These calculated values have been blurred a little, so none is exact

alpha-aluminum(III) oxide, complex formed by Cl substituting for O and Si substituting for Al
functional: approximate HSE06
remark: Cl_O–Si_Al(-2) has rearranged away from the named sites; the host may rearrange around Cl_O–Si_Al(-2)
(1−/2−) CTL above the VBM: 7.61 eV

monoclinic zirconium(IV) oxide, complex formed by Ge substituting for Zr and Ti substituting for Zr
functional: approximate HSE06
pair binding energy (Ge_Zr• + Ti_Zr× -> (Ge_Zr–Ti_Zr)•, isolated defects minus complex): 0.49 eV

hexagonal lanthanum sesquioxide (No. 164), complex formed by Y substituting for La and an O-site vacancy
functional: approximate HSE06
(2+/1+) CTL above the VBM: 4.4 eV

zinc-blende boron nitride, migration of the Hf interstitial, 4+ charge state
functional: approximate HSE06
migration energy (E_m) for three-dimensional transport: 4.11 eV

monoclinic hafnium(IV) oxide (No. 14), complex formed by F substituting for O and La substituting for Hf
functional: approximate HSE06
pair binding energy (neutral defects, isolated defects minus complex): 5.24 eV

ZnO (P63mc), vanadium migration by the interstitial mechanism, wurtzite, charge +2, unpaired electrons: 3
functional: approximate r2SCAN
remark: In r2SCAN a form with the displaced host atom further from the guest, or the host further rearranged, lies up to 0.2 eV below the lowest compact form; At the lowest form or the saddle a carrier is only weakly bound, and spreads over much of the supercell
(0 0 1) in-plane migration barrier: 0.65 eV

4H-carborundum, complex formed by Mg substituting for Si and Si on the C site
functional: approximate HSE06
(3+/0) CTL above the VBM: 0.95 eV

wurtzite beryllium monoxide, migration of the Ru interstitial, 1+ charge state, unpaired electrons: 1
functional: approximate r2SCAN
(0 0 1) in-plane migration barrier: 0.84 eV

C-type yttrium sesquioxide, complex formed by N substituting for O and an O-site vacancy
functional: approximate HSE06
remark: N_O–v_O(+5) may not be converged
pair binding energy (N_O••• + V_O•• -> (N_O–V_O)•••••, isolated defects minus complex): -1.23 eV

aluminium nitride (AlN), complex formed by C substituting for N and Sc substituting for Al
functional: approximate HSE06
pair binding energy (C_N× + Sc_Al× -> (C_N–Sc_Al)×, isolated defects minus complex): 0.44 eV

rutile (titanium(IV) oxide), O-site vacancy
functional: approximate HSE06
remark: sensitive to the host's soft mode
(1+/0) CTL above the VBM: 2.96 eV

beta-gallium sesquioxide, gallium–oxygen divacancy
functional: approximate HSE06
remark: v_Ga–v_O can rearrange into a lower defect; v_Ga can rearrange into a lower defect
pair binding energy (neutral defects, isolated defects minus complex): 5.37 eV

α-quartz silicon(IV) oxide, complex formed by As substituting for Si and Mg substituting for Si
functional: approximate HSE06
(0/1−) CTL above the VBM: 1.85 eV

zinc-blende GaAs (F-43m), As on Ga's site next to N on As's site
functional: approximate HSE06
remark: at or just beyond a band edge in HSE06
(1+/0) CTL above the VBM: -0.57 eV

beta-Si3N4 (P63/m), Hf on Si's site next to Mg on Si's site
functional: approximate HSE06
pair binding energy (Hf_Si× + Mg_Si′′ -> (Hf_Si–Mg_Si)′′, isolated defects minus complex): 0.18 eV

germanium (Ge), migration of the N interstitial, 1- charge state
functional: approximate r2SCAN
remark: At the lowest form or the saddle a carrier is only weakly bound, and spreads over much of the supercell
migration energy (E_m) for three-dimensional transport: 0.8 eV

zinc-blende CdTe (F-43m), vacancy of Cd next to a vacancy of Cd
functional: approximate HSE06
remark: v_Cd–v_Cd can rearrange into a lower defect
pair binding energy (V_Cd′′ + V_Cd′ -> (V_Cd–V_Cd)′′′, isolated defects minus complex): -0.3 eV

indium monophosphide (InP), complex formed by C substituting for P and Zn substituting for In
functional: approximate HSE06
remark: C_P–Zn_In(+2) can rearrange into a lower defect; the host may rearrange around C_P–Zn_In(+2)
pair binding energy (E_F at the VBM, isolated defects minus complex): -0.06 eV

gallium mononitride (GaN), complex formed by O substituting for N and a N-site vacancy
functional: approximate HSE06
pair binding energy (O_N• + V_N′ -> (O_N–V_N)×, isolated defects minus complex): 1.01 eV

2H-tungsten(IV) sulfide, complex formed by C substituting for S and C substituting for S
functional: approximate HSE06
(0/1−) CTL above the VBM: 0.05 eV

monoclinic hafnium zirconate (HfZrO4) (No. 7), complex formed by La substituting for Hf and N substituting for O, ordered mixed crystal
functional: approximate HSE06
(2+/0) CTL below the CBM: 3.73 eV

zinc monoselenide (ZnSe), complex formed by a Se-site vacancy and H at an interstitial site
functional: approximate HSE06
pair binding energy (V_Se× + H_i′ -> (V_Se–H_i)′, isolated defects minus complex): 1.62 eV

InGaZnO4 (P2/m), vacancy of In next to a vacancy of O, an ordered alloy
functional: approximate HSE06
remark: the host may rearrange around v_In–v_O(+2); a lower state of v_In–v_O(+2) may be missing; the host may rearrange around v_In(0)
pair binding energy (E_F at the VBM, isolated defects minus complex): 1.29 eV